ML estimates (not calculations).

Task: estimate the ML-DFT (r2SCAN) result for LiYGeO4 (Pnma, no. 62).
Answer: Fröhlich coupling constant α for holes 5.9

Task: estimate the ML-DFT (r2SCAN) result for Au2BeSiS4 (I-42m, no. 121).
Answer: maximum longitudinal piezoelectric strain coefficient 4.3 pC/N

Task: estimate the ML-hybrid DFT (HSE06) result for Sn2Se3S (P63).
Answer: refractive index (RI) 2.77

Q: What does ML-DFT (r2SCAN) give for Ba3NiGe2O8 (P-3m1, no. 164)?
A: The m*_h,∥c is 5.5 mₑ.

Q: What does ML-DFT (r2SCAN) give for the La-Ti-Ag-Mo compound La2TiAgMo (P4/mmm, no. 123)?
A: The absorptive part of the interband relative permittivity at 0.75 eV is 54.

Q: What does ML-DFT (r2SCAN) give for Ti6C4Sb (Cmcm, no. 63)?
A: The ΔH_f (incl. SOC) is -0.87 eV per atom.

Task: estimate the ML-r2SCAN+rVV10 result for ZnLaCuTeSe2 (Cmcm).
Answer: energy offset of the second conduction band from the first 0.18 eV

Task: estimate the ML-DFT (r2SCAN) result for BiPd4Si4 (bismuth palladium silicide) (I4/m, no. 87).
Answer: ρλ product along the best axis 19.6 ×10⁻¹⁶ Ω m²